Output of a DFT surrogate for real and hypothetical materials:

CuKPaS4 (space group #11) by ML-r2SCAN+rVV10 -> αV/3 at 300 K 20.4 ×10⁻⁶ K⁻¹
amorphous B29Ni24Zr32Al15 by ML-r2SCAN (remark: a learned potential made the glass) -> material density 6.13 g/cm³
Cl2GeH4N2 (space group #12) by ML-r2SCAN+rVV10 -> electron band mass 0.51 mₑ
Bi2Se3 (space group #166), bromine on the selenium site (BrSe), growth conditions most conducive to defect formation by ML-r2SCAN+rVV10 with HSE06 band edges (remark: further charges may be stable) -> formation energy with the Fermi level at midgap -0.02 eV
BiCu2La3O8 (space group #38) by ML-r2SCAN -> G 57 GPa
Pt2Rb3Sb3ScZn (space group #31), (011) slab by ML-r2SCAN+rVV10 -> surface energy 0.52 J/m²
Sc2S3-type Lu2Se3, (010) slab by an ML model of the study of adsorption in HSE06+D4 (starting from r2SCAN's structures) -> HSE06+D4 adsorption energy of oxygen 1.06 eV
amorphous 55.5SiO2·15.6Y2O3·28.9MgO by ML-HSE06 (remark: a learned potential made the glass) -> estimated Eg including tail states 5.61 eV